Properties predicted by machine learning for materials that may not exist.

According to ML-r2SCAN, neutral Vac(Sn) in SnRaO3 (space group Pnma) (tin-rich environment) has an energy of formation of 10.37 eV.
At the ML-r2SCAN+rVV10 level, neutral Vac(La) in Bi4Rh3La3 (space group I-43d) (lanthanum-rich environment) shows an energy of formation of 4.45 eV.
According to ML-r2SCAN, a neutral V vacancy in CsCuVO4 (space group C2/c) (V-rich) has an energy of formation of 11.68 eV.
According to ML-r2SCAN, neutral Vac(O) in PtAg2Ti2Ba3O10 (space group C2/m) (oxygen-rich environment) has an energy of formation of 2.61 eV.
At the ML-r2SCAN level, neutral Vac(Nb) in In2Cr4Nb9Mg9 (space group Pm-3m) (niobium-rich environment) shows an energy of formation of 1.60 eV.
According to ML-r2SCAN, a neutral O vacancy in Hf8OTa2 (space group C2/m) (O-rich) has an energy of formation of 5.78 eV.
According to ML-r2SCAN+rVV10, neutral Vac(Cs) in BeCs2S2 (space group P21/c) (cesium-rich environment) has an energy of formation of 3.50 eV.
According to ML-r2SCAN+rVV10, neutral Vac(Be) in BeCu2SiSe4 (space group I-42m) (beryllium-rich environment) has an energy of formation of 1.13 eV.